Estimates, from a fitted model

Columns: ML-estimated incompressibility [GPa]; ML-estimated modulus of elasticity [GPa]; ML-estimated characteristic Debye temperature [K]; ML-estimated thermal conductivity k [W m⁻¹ K⁻¹]
SrFe$_{2}$Si$_{9}$, 119 209 580 6.0
MgSi(BiO$_{3}$)$_{2}$, 93 124 350 2.0
CaMg2Fe2Si2Ge, 81 135 430 2.6
Mg0.96Si0.001Cu0.03Pb0.009CO3, 113 156 670 7.0
CeC, 88 103 290 11
Ti$_{6}$N$_{5}$, 251 383 770 25
Si3P4O16, 75 152 710 7.7
Cu1.68Sr0.32SnS4, 61 62 270 1.1
Zr$_{0.9}$Ce$_{0.1}$O$_{2}$, 163 211 520 4.7
Zr$_{4}$P$_{3}$, 143 193 400 11
Ti$_{3}$AlO, 147 196 460 14
KCl$_{0.92}$I$_{0.08}$ [Fm-3m, No. 225], 17.3 21.7 210 3.5
Ti$_{3}$Co$_{10}$S$_{16}$, 87 118 400 3.1
CReBr$_{4}$, 11.2 16.7 120 1.8
HoP2 [P6/mmm], 89 136 350 5.5
PdZnO$_{2}$ [R-3m, No. 166], 159 149 390 19
BaZnAsBr, 38.1 53 230 1.2
TmH$_{3}$, 91 137 430 7.2
Nb$_{2}$Cu$_{3}$Se$_{8}$ [P-1, No. 2], 27.8 43.7 200 2.2
CaZn(CO3)2, 98 112 510 3.1
Pd$_{2}$C, 172 124 270 26
P$_{2}$SiS$_{5}$, 12.0 21.2 210 2.5
TiFeGe, 157 201 460 5.5
HfCrO$_{4}$, 190 235 490 4.9
Ag$_{5}$Ge$_{2}$, 94 77 220 33
MnOsB$_{3}$, 296 393 580 26
MoTe$_{0.591}$S$_{1.379}$, 57 89 270 20
AlCd$_{2}$Ag, 73 74 220 65
Nb5P6, 167 252 490 11
ScP3O10 [P-1], 38.2 77 490 3.8
TiP$_{0.465}$N$_{0.465}$, 198 310 680 20
As$_{2}$Ca$_{3}$In$_{8}$P$_{12}$Zn$_{6}$, 63 88 290 2.2